Learned estimates of DFT results for real and hypothetical materials (not simulated directly).

amorphous 25La2O3-41.2TiO2-18.7BaO-15SiO2 (mol%) was studied in ML-DFT-r2SCAN (remark: a learned potential made the glass), where its low-frequency dielectric constant equals 19. Sb2TeS2 (P4_12_12) was studied in ML-r2SCAN+rVV10, where its average lattice thermal conductivity κL at 300 K without isotope scattering (Boltzmann transport equation, r2SCAN) equals 1.0 W/mK. the orthorhombic YScO3(001)/rhombohedral LaAlO3(01-12) interface was studied in ML-r2SCAN+rVV10 (remark: this method failed a lab check), where its ideal work of separation (W_sep) equals 2.3 J/m2. Within ML-DFT-r2SCAN, VCuAg2O4 (P2_1) is found to have an electron band mass of 1.8 mₑ. Interstitial Zn (Zn_i) diffusion in ZnScO4Lu (Pnma) (ion charge: 2, path: the easiest) was studied in ML-r2SCAN on a learned potential's paths, where its migration energy equals 0.4 eV. GaAs0.5625Sb0.4375/AlP0.3125Sb0.6875 on InP(001) was studied in ML-HSE06 with spin–orbit coupling (remark: this method failed a lab check), where its valence band step from AlP0.3125Sb0.6875 to GaAs0.5625Sb0.4375 equals 0.3 eV. MgCa3O4 (Pm-3m) was studied in ML-DFT-r2SCAN, where its enthalpy of formation equals -3.0 eV/atom. Within ML-r2SCAN+rVV10 with HSE06 band edges, ZrSiS/PtS2 monolayer (remark: this method failed a lab check) is found to have an electron injection barrier of 0.7 eV. AlAs/In0.25Al0.125Ga0.625As on GaAs(001) was studied in ML-HSE06 with spin–orbit coupling (remark: this method failed a lab check), where its conduction band step from AlAs to In0.25Al0.125Ga0.625As equals -0.2 eV. the WC/Si(111) interface was studied in ML-DFT-r2SCAN, where its interfacial energy equals 2.3 J/m2. Al2TiO5 (P1) was studied in ML-DFT-r2SCAN, where its predicted band gap equals 3.3 eV. Within ML-DFT-r2SCAN, Co4LaSb2 (P4_2/mnm) is found to have a plasma frequency ωp of 2.6 eV. the Cu6Tb2Ge3O15(10-1) surface (C2) was studied in ML-RPBE, where its CO adsorption energy (RPBE) equals -0.7 eV. Within ML-DFT-r2SCAN, amorphous B52Si48 oxynitride with 55% N (remark: a learned potential made the glass) is found to have a low-frequency dielectric constant of 5.2. The (20-23) surface plane of GaTe (gallium(II) telluride) (P6_3/mmc) was studied in ML-r2SCAN+rVV10, where its ionization potential equals 5.1 eV. Within an ML model of a dielectric-dependent hybrid with spin–orbit coupling, the SrHfO3–LaScO3 heterointerface on BaHf0.75Ti0.25O3(001) (remark: this method failed a lab check) is found to have a valence band step from LaScO3 to SrHfO3 of -0.5 eV.